Surrogate-model predictions

Q: What does ML-estimated r²SCAN+rVV10 give for CuAu3(110) grown on silver aluminum telluride (101) (remark: this method failed a lab check: work of separation)?
A: The ideal work of separation is 1.29 J/m^2.

Task: estimate the ML-estimated r²SCAN+rVV10 result for Pm-3m LaSn3(110) on Fm-3m Al(110).
Answer: ideal work of separation 1.44 J/m^2

Q: What does ML-estimated r²SCAN+rVV10 give for iridium(001) on an Al-terminated Ta2AlC(0001) substrate (remark: this method has passed no lab check, and failed one on pairs that react)?
A: The ideal work of separation is 5.86 J/m^2.

Q: What does ML-estimated r²SCAN+rVV10 give for scandium monogermanide (010) grown on titanium dioxide (112) (I4_1/amd) (remark: this method failed a lab check: work of separation)?
A: The ideal work of separation is 1.82 J/m^2.

Task: estimate the ML-estimated r²SCAN+rVV10 result for lead(001) on a scandium nitride (001) substrate (remark: this method failed its lab check).
Answer: ideal work of separation 0.57 J/m^2

Q: What does ML-estimated r²SCAN+rVV10 give for R3m InSe(0001) on Pnma BiCuS2(100)?
A: The ideal work of separation is 0.3 J/m^2.

Q: What does ML-estimated r²SCAN+rVV10 give for F-43m SiGe(110) on R-3 Y6WO12(11-20)?
A: The ideal work of separation is 1.07 J/m^2.

Q: What does ML-estimated r²SCAN+rVV10 give for hexagonal molybdenum disulfide (0001) grown on potassium phosphide (10-10)?
A: The ideal work of separation is 0.48 J/m^2.

Q: What does ML-estimated r²SCAN+rVV10 give for Pm-3m ScPt3(110) on I4/mcm Fe2B(101)?
A: The ideal work of separation is 4.11 J/m^2.

Task: estimate the ML-estimated r²SCAN+rVV10 result for V3Sb(100) grown on ThCu2P2(0001) (remark: this method failed a lab check: work of separation).
Answer: ideal work of separation 2.53 J/m^2

Q: What does ML-estimated r²SCAN+rVV10 give for hexagonal niobium nitride (10-11) grown on potassium tetrachloropalladate(II) (100) (remark: this method failed a lab check: work of separation)?
A: The ideal work of separation is 1.84 J/m^2.

Q: What does ML-estimated r²SCAN+rVV10 give for Hf5Al3N(10-10) grown on tungsten disulfide (0001) (remark: this method failed a lab check: work of separation)?
A: The ideal work of separation is 0.73 J/m^2.

Q: What does ML-estimated r²SCAN+rVV10 give for La(111) on Ta-ended TaN(0001) (ε-TaN structure) (remark: this method has passed no lab check, and failed one on pairs that react)?
A: The ideal work of separation is 3.53 J/m^2.

Task: estimate the ML-estimated r²SCAN+rVV10 result for iron monostannide (20-21) grown on thallium fluoride (100) (remark: this method failed a lab check: work of separation).
Answer: ideal work of separation 0.34 J/m^2

Q: What does ML-estimated r²SCAN+rVV10 give for Fm-3m NaF(100) on Fm-3m Na2Se(110)?
A: The ideal work of separation is 0.35 J/m^2.

Task: estimate the ML-estimated r²SCAN+rVV10 result for yttrium phosphide (100) grown on zinc tin phosphide (100) (remark: this method failed a lab check: work of separation).
Answer: ideal work of separation 0.7 J/m^2

Task: estimate the ML-estimated r²SCAN+rVV10 result for Pt3Si(10-1) grown on scandium fluoride (110) (remark: this method failed a lab check: work of separation).
Answer: ideal work of separation 0.69 J/m^2

Q: What does ML-estimated r²SCAN+rVV10 give for Pnma AlO2H(100) on Pbcn CaB2O4(001)?
A: The ideal work of separation is 0.58 J/m^2.

Task: estimate the ML-estimated r²SCAN+rVV10 result for body-centered cubic tungsten(111) grown on gallium phosphide (110) (remark: this method failed a lab check: work of separation).
Answer: ideal work of separation 2.96 J/m^2

Task: estimate the ML-estimated r²SCAN+rVV10 result for InGaP2(112) [zincblende (110)] grown on cadmium telluride (110).
Answer: ideal work of separation 0.5 J/m^2

Task: estimate the ML-estimated r²SCAN+rVV10 result for lithium(110) on a ruthenium diboride (110) substrate (remark: this method has passed no lab check, and failed one on pairs that react).
Answer: ideal work of separation 2.72 J/m^2

Q: What does ML-estimated r²SCAN+rVV10 give for titanium digermanide (010) grown on gadolinium aluminate (110) (remark: this method failed a lab check: work of separation)?
A: The ideal work of separation is 1.39 J/m^2.

Q: What does ML-estimated r²SCAN+rVV10 give for P4/mbm Hf3Si2(110) on Pm-3m HfIr3(111)?
A: The ideal work of separation is 5.1 J/m^2.

Task: estimate the ML-estimated r²SCAN+rVV10 result for cubic lanthanum(110) grown on YRh2(110).
Answer: ideal work of separation 3.34 J/m^2